Surrogate-model predictions

Task: estimate the ML-estimated r2SCAN+rVV10 result for the NaI(110) (Fm-3m)/MgF2(110) (P42/mnm) interface.
Answer: work of separation per unit area 0.7 J/m^2

Task: estimate the ML-estimated r2SCAN+rVV10 result for the La2O3(110) (Ia-3)/RuSb2(110) (Pnnm) interface.
Answer: work of separation per unit area 0.8 J/m^2

Task: estimate the ML-estimated r2SCAN+rVV10 result for the Ba3P2O8(0001) (R-3m)/GeO2(10-10) (P3121) interface.
Answer: work of separation per unit area 0.7 J/m^2

Q: What does ML-estimated r2SCAN+rVV10 give for the HoTl(111) (Pm-3m)/Mg(0001) (P63/mmc) interface?
A: The work of separation per unit area is 1.5 J/m^2.

Q: What does ML-estimated r2SCAN+rVV10 give for the YPtSb(100) (F-43m)/BaHBr(001) (P4/nmm) interface?
A: The work of separation per unit area is 0.8 J/m^2.

Task: estimate the ML-estimated r2SCAN+rVV10 result for the Pd2Ge(10-10) (P-62m)/TiRe(100) (Pm-3m) interface.
Answer: work of separation per unit area 4.3 J/m^2

Q: What does ML-estimated r2SCAN+rVV10 give for the Pd3Sn(100) (Pm-3m)/As2S3(010) (P21/c) interface (remark: this method failed a lab check: work of separation)?
A: The work of separation per unit area is 1.4 J/m^2.

Task: estimate the ML-estimated r2SCAN+rVV10 result for Sr(111)/CaWO4(001) (remark: this method failed a lab check: a work of adhesion's change between two substrates).
Answer: interface separation energy 1.1 J/m^2

Task: estimate the ML-estimated r2SCAN+rVV10 result for the NbN(10-10) (P-6m2)/HgIn(11-20) (R-3m) interface.
Answer: work of separation per unit area 1 J/m^2

Q: What does ML-estimated r2SCAN+rVV10 give for the KF(100) (Fm-3m)/Si(110) (Fd-3m) interface?
A: The work of separation per unit area is 0.5 J/m^2.

Task: estimate the ML-estimated r2SCAN+rVV10 result for the TaO2(110) (P42/mnm)/SrS2(112) (I4/mcm) interface (remark: this method failed a lab check: work of separation).
Answer: work of separation per unit area 1.6 J/m^2

Q: What does ML-estimated r2SCAN+rVV10 give for the NbRh3(111) (Pm-3m)/Sm(0001) (P63/mmc) interface?
A: The work of separation per unit area is 3.7 J/m^2.

Q: What does ML-estimated r2SCAN+rVV10 give for P42/mnm V8N(110) on Fm-3m Co(100)?
A: The work of separation per unit area is 4.7 J/m^2.

Task: estimate the ML-estimated r2SCAN+rVV10 result for Fm-3m Pt(100) on Fm-3m Co2FeAl(100).
Answer: work of separation per unit area 6 J/m^2

Q: What does ML-estimated r2SCAN+rVV10 give for the Ba2Nb5O9(001) (P4/mmm)/W2B(211) (I4/mcm) interface?
A: The work of separation per unit area is 2 J/m^2.

Q: What does ML-estimated r2SCAN+rVV10 give for the Cu3VSe4(110) (P-43m)/ZnAs(010) (Pbca) interface?
A: The work of separation per unit area is 0.9 J/m^2.